Estimates, from a fitted model

Columns: ML-estimated energy gap [electron volts]; ML-estimated H_V [GPa]; ML-estimated isotropic shear modulus [GPa]
Lu0.74Pr0.26VO4 3.5 6.8 50
Li5AlS4 4.5 2.41 26
Cs2SnBr0.53Cl5.47 4.2 0.72 5.8
In0.92Nd0.08V3O9 2.5 4.74 22
K2SeO3 5.0 1.20 13
In0.2Ga0.8Sb 0.54 3.81 30
Rb1.9Cs0.1P2S6 2.8 0.86 6.5
Cs0.05Rb1.95CuBr2Cl2 1.8 0.90 6.7
Bi2Te2O0.8S0.2 0.36 0.99 18
Be2CN2F2 6.3 5.4 30
EuH2NO5 3.4 2.20 22
Ba2Sb2Se3O2 (P21/c) 1.8 1.77 19
K2V2SnS11 1.5 1.51 10
Ir0.47Sn0.53O2 1.4 14.1 90
Li3Ho4C3O9 4.5 6.1 49
RbZnAsSe3 1.9 1.13 11
Nd2Bi4Mo2Br4O25 3.1 2.73 25
BaCa2Mg2Te3O14 4.0 6.7 59
Fe0.92Cr2S3.6Se0.4 0.9 2.97 40
SnP2Te0.18S5.82 2.1 1.27 13
Al0.73In0.27As0.75Sb0.25 1.6 4.52 34
K0.8Fe1.44Pt0.16Se2 0.63 1.46 11
Sr5S4Se0.85O0.15 (C2/m) 3.9 2.40 33
Rb2TlCl5 3.2 0.54 6.3